A fitted model's guesses for possibly hypothetical materials:

ML-r²SCAN gives BiAl7V24O72 in P-1 a hole effective mass mh* of 14.6 m0.

ML-r²SCAN+rVV10 gives Na2Li8Ga7CuTe16 in P1 a hole effective mass mh* of 1.05 m0.

ML-r²SCAN+rVV10 predicts that KAgY2Br8 in P41212 has a hole effective mass mh* of 5.6 m0.

ML-r²SCAN+rVV10 predicts that RbGdBeSe3 in Cmcm has a hole effective mass mh* of 0.81 m0.

ML-r²SCAN+U+rVV10 gives NiIrCl3F2 in Pm a hole effective mass mh* of 2.54 m0.

ML-r²SCAN+rVV10 predicts that CsThSe2At in P21/m has a hole effective mass mh* of 1.79 m0.

ML-r²SCAN+rVV10 predicts that Na2YScS4 in P-3m1 has a hole effective mass mh* of 1.00 m0.

ML-r²SCAN+rVV10 predicts that Cs2Na3Li3PtBr12 in P1 has a hole effective mass mh* of 5.8 m0.

ML-r²SCAN gives CsIn5O8 in C2/m a hole effective mass mh* of 5.6 m0.

ML-r²SCAN gives LiAlF4 in P21/c a hole effective mass mh* of 7.5 m0.

ML-r²SCAN+U predicts that ZrAsO4·H2O in C2/c has a hole effective mass mh* of 4.2 m0.

ML-r²SCAN+rVV10 predicts that C9H3DyO6 in C2/c has a hole effective mass mh* of 6.2 m0.